ML estimates for real and hypothetical materials

Crystal & Theory & Electron barrier [eV] \\
\hline
Ga2O3(11−20) (corundum type) covered by Rh(111) & ML-r2SCAN+rVV10 with HSE06 band edges & 1.20 \\
Ga2O3(0001) (corundum type) covered by Be(0001) & ML-r2SCAN+rVV10 with HSE06 band edges & 1.28 \\
zircon-structured HfSiO4(100) covered by Al3Sc(111) & ML-r2SCAN+rVV10 with HSE06 band edges & 2.20 \\
Cu3Au(111) on Y2Si2O7(110) (thortveitite structure) & ML-r2SCAN+rVV10 with HSE06 band edges & 2.74 \\
ZrO2(110) (polar orthorhombic hafnia type) covered by Sb(0001) & ML-r2SCAN+rVV10 with HSE06 band edges & 2.85 \\
trigonal boria-structured B2O3(01−11) covered by Pb(001) & ML-r2SCAN+rVV10 with HSE06 band edges & 2.64 \\
Co(0001) on Sc2O3(110) (bixbyite structure) & ML-r2SCAN+rVV10 with HSE06 band edges & 2.24 \\
GeO2(110) (rutile type) covered by Pd(111) & ML-r2SCAN+rVV10 with HSE06 band edges & 0.92 \\